Properties predicted by machine learning for possibly hypothetical materials (not first-principles results):

KxNa1−xTaO3 (x = 0.5)/Ca0.5Pb0.5Sn0.75Ge0.25O3 heterojunction, strained to SrTiO3 (001) by an ML model of a dielectric-dependent hybrid with spin–orbit coupling (remark: this method failed a lab check) → VBM of K0.5Na0.5TaO3 relative to Ca0.5Pb0.5Sn0.75Ge0.25O3 -1.10 eV
orthorhombic CsSb3As3 (#62), antimony vacancy (V_Sb) by ML-r2SCAN+rVV10 with HSE06 band edges (remark: further charges may be stable) → (+/0) charge transition level above the VBM 0.26 eV
amorphous 52SiO2–48TiO2 (mol%) by ML-r2SCAN (remark: a learned potential made the glass) → ΔEf -2.94 eV atom⁻¹
monoclinic Na2CeYSe4 (#10) by ML-r2SCAN+rVV10 → predicted electronic band gap 0.76 eV
cubic Ba2MgSeS6 (#225) by ML-r2SCAN → r2SCAN-calculated ε_inf 8.2
trigonal Y2LuAl3N6 (#147) by ML-r2SCAN → hole effective mass mh* 0.99 m_0
monoclinic Li5BiAs2Br4O3 (#5) by ML-r2SCAN and r2SCAN+rVV10 → ε(0) 10.4
gallium nitride (10-10) contacted by Pt2Ge by ML-r2SCAN → interface energy 1.15 J/m²
orthorhombic LuGaTe3 (#62), neutral tellurium vacancy (V_Te), Te-rich regime by ML-HSE06+D3 → defect formation energy 2.19 eV
monoclinic K3TeO3F3 (#14) by ML-r2SCAN → formation energy per atom -2.18 eV atom⁻¹
aluminum nitride (000-1) contacted by yttrium monotelluride by ML-r2SCAN → interface energy 1.31 J/m²
monoclinic UTi2Tl2Br10F4 (#13) by ML-r2SCAN+rVV10 → hole effective mass mh* 13.0 m_0
tetragonal MgHf2Pd3(001) (#123) by ML-RPBE → RPBE-calculated hydrogen adsorption energy ΔE_H* -0.20 eV
ZrTa3Ru4 (Pmmm), neutral Zr vacancy, Zr-rich by ML-r2SCAN → defect formation energy 1.76 eV
tetragonal Au2NbAl (#123), neutral gold vacancy (V_Au), Au-rich regime by ML-r2SCAN → defect formation energy 1.16 eV
Mn2B2Si (P-3m1) by ML-PBEsol → resistivity ρ at 300 K 36.2 μΩ·cm